Estimates, from a fitted model

# ML-estimated energy gap [eV]; ML-estimated Debye temperature [K]
Ag1.75Na0.25F5 is 1.64 209
Na6Ho2CBr16 is 4.24 142
Ca3P6N8O6 is 5.55 593
Bi3IO4 is 2.30 190
Hg2Ge0.8Sn0.2Se4 is 1.17 164
Ba1.2Pb0.8CdS3 is 2.21 214
LiMg2AlO4 is 7.77 870
Zn0.82Mg0.18Ga2O4 is 4.58 546
RbCeSiS4 is 2.87 236
LiAlS2 is 4.84 420
Rb2Hg6S7 is 1.60 156
InAgSe1.3S0.7 is 1.50 180
Ga0.2In0.8Sb (F-43m) is 0.24 214
HfCs2Br6 is 4.20 122
Li2Sb4O10.89S0.11 is 3.95 513
GeRhSb is 0.60 339
cubic K2TiCl5.6I0.4 (Fm-3m) is 1.89 189
GeSe0.81S0.19 is 1.24 229
Eu0.5Ho0.5VO4 is 3.21 398
CuTlPO is 1.02 184
Al8Te7S5 is 2.80 231
EuLa2O4 is 2.26 335
SrGd2B10O19 is 6.75 608
Hg3Ce2(SF4)2 is 3.11 223
Cu0.05Sb0.38Bi1.52Te2.9 is 0.19 158
ErV2BiO7.68S0.32 is 2.08 358
Ba2KClO6 (Fm-3m) is 4.11 299
Zn0.33Hg0.67Se is 0.54 172
CaCeO3 is 3.85 452
Co0.5Mn2.5O4 is 1.88 491
Mg3Bi0.34Sb1.66 is 0.45 216
Ba2GdIn0.85Zn0.15Te5 is 1.37 166